Surrogate-model predictions

ML-r2SCAN+rVV10 gives Cmcm NaAlF4(010) on Pa-3 MgSe2(110) an interfacial work of separation of 0.2 J/m².
ML-r2SCAN+rVV10 predicts that P6/mmm SrPd5(11-21) on P4/mmm PdHg(101) has an interfacial work of separation of 2.3 J/m².
ML-r2SCAN+rVV10 predicts that Cmcm LaRh(010) on Fm-3m LiCl(100) (remark: this method failed a lab check: work of separation) has an interfacial work of separation of 0.4 J/m².
ML-r2SCAN+rVV10 gives F-43m CdTe(100) on R-3c AlF3(10-14) an interfacial work of separation of 0.5 J/m².